1. Mg1 Pd2 S4 (space group P2_1/m), F dopant on a S site: ML-r2SCAN with HSE06 band edges (remark: further charges may be stable) (+/0) thermodynamic transition level above the valence band edge 0.4 eV